Surrogate-model predictions

estimated r²SCAN+rVV10 gives orthorhombic Pd₂B(110) on an orthorhombic SnS(100) substrate (remark: this method failed a lab check: work of separation) a work of separation of 1.12 J/m².